Neural-network predictions

amorphous Si–Ta–O–N (34.9 at.% Si, 2.2 at.% Ta, 37.7 at.% O and 25.1 at.% N) was studied in ML-HSE06 hybrid DFT (remark: a learned potential made the glass), where its predicted electronic gap counting tail states equals 3.57 eV.
Within ML-r2SCAN meta-GGA, amorphous Ge–Y–O–N (32.5 at.% Ge, 5.7 at.% Y, 38.3 at.% O and 23.5 at.% N) (remark: a learned potential made the glass) is found to have a predicted electronic gap counting tail states of 2.74 eV.
Within ML-r2SCAN meta-GGA, amorphous Al<sub>24.2</sub>Mg<sub>7.4</sub>La<sub>7</sub>Si<sub>2.5</sub>O<sub>59</sub> (remark: a learned potential made the glass) is found to have a predicted electronic gap counting tail states of 4.08 eV.
amorphous As32Ge24Se36Si8 was studied in ML-r2SCAN+D3 (remark: a learned potential made the glass), where its predicted E<sub>g</sub> (without band tails) equals 1.46 eV.
amorphous Ge<sub>24.6</sub>Y<sub>7.4</sub>Al<sub>3.2</sub>O<sub>64.9</sub> was studied in ML-r2SCAN meta-GGA (remark: a learned potential made the glass), where its predicted electronic gap counting tail states equals 3.74 eV.
amorphous GaTeSeS (atomic ratio Ga:Te:Se:S = 54:30:11:5) was studied in ML-HSE06 hybrid DFT (remark: a learned potential made the glass), where its predicted E<sub>g</sub> (without band tails) equals 1.97 eV.
amorphous Al–Si–O–N (20.3 at.% Al, 20.3 at.% Si, 36.2 at.% O and 23.2 at.% N) was studied in ML-r2SCAN meta-GGA (remark: a learned potential made the glass), where its predicted electronic gap counting tail states equals 3.39 eV.
Within ML-r2SCAN meta-GGA, amorphous Y<sub>19.3</sub>Si<sub>11.6</sub>Sr<sub>5</sub>Al<sub>2.7</sub>O<sub>61.3</sub> (remark: a learned potential made the glass) is found to have a predicted electronic gap counting tail states of 4.38 eV.
Within ML-HSE06 hybrid DFT, amorphous Y56Al37As7 oxide (remark: a learned potential made the glass) is found to have a predicted electronic gap counting tail states of 5.00 eV.
Within ML-HSE06 hybrid DFT, amorphous GeAsS (atomic ratio Ge:As:S = 52:18:30) (remark: a learned potential made the glass) is found to have a predicted E<sub>g</sub> (without band tails) of 1.64 eV.
Within ML-r2SCAN+D3, amorphous GaSeS (atomic ratio Ga:Se:S = 26:28:46) (remark: a learned potential made the glass) is found to have a predicted E<sub>g</sub> (without band tails) of 1.47 eV.
amorphous GaGeSe (atomic ratio Ga:Ge:Se = 14:7:79) was studied in ML-r2SCAN+D3 (remark: a learned potential made the glass), where its predicted E<sub>g</sub> (without band tails) equals 1.42 eV.
Within ML-HSE06 hybrid DFT, amorphous Te44Al36Ti20 oxynitride with 34% N (remark: a learned potential made the glass) is found to have a predicted electronic gap counting tail states of 2.74 eV.
Within ML-HSE06 hybrid DFT, amorphous As4Sb7Si7S82 (remark: a learned potential made the glass) is found to have a predicted E<sub>g</sub> (without band tails) of 2.78 eV.
amorphous As24S61Se15 was studied in ML-HSE06 hybrid DFT (remark: a learned potential made the glass), where its predicted E<sub>g</sub> (without band tails) equals 2.63 eV.
Within ML-HSE06 hybrid DFT, amorphous Al61Y32S7 oxide (remark: a learned potential made the glass) is found to have a predicted electronic gap counting tail states of 5.35 eV.
melt-quenched amorphous Si0.77Al0.14Ti0.09O1.93 was studied in ML-HSE06 hybrid DFT (remark: a learned potential made the glass), where its predicted electronic gap counting tail states equals 4.79 eV.
amorphous Ga41Si10Se33Te16 was studied in ML-HSE06 hybrid DFT (remark: a learned potential made the glass), where its predicted E<sub>g</sub> (without band tails) equals 2.15 eV.
Within ML-r2SCAN meta-GGA, amorphous Si71Al16Sr13 oxide (remark: a learned potential made the glass) is found to have a predicted electronic gap counting tail states of 4.53 eV.
Within ML-r2SCAN+D3, amorphous GeAsTeS (atomic ratio Ge:As:Te:S = 31:31:9:29) (remark: a learned potential made the glass) is found to have a predicted E<sub>g</sub> (without band tails) of 1.37 eV.
Within ML-r2SCAN+D3, amorphous GeSiSbTeS (atomic ratio Ge:Si:Sb:Te:S = 23:14:10:21:32) (remark: a learned potential made the glass) is found to have a predicted E<sub>g</sub> (without band tails) of 1.47 eV.
amorphous Si89Mg11 oxynitride with 22% N was studied in ML-HSE06 hybrid DFT (remark: a learned potential made the glass), where its predicted electronic gap counting tail states equals 4.78 eV.
Within ML-r2SCAN meta-GGA, amorphous Ta28Al27Si26Mg19 oxide (remark: a learned potential made the glass) is found to have a predicted electronic gap counting tail states of 3.96 eV.
Within ML-r2SCAN meta-GGA, amorphous Si95Sc5 oxynitride with 20% N (remark: a learned potential made the glass) is found to have a predicted electronic gap counting tail states of 3.56 eV.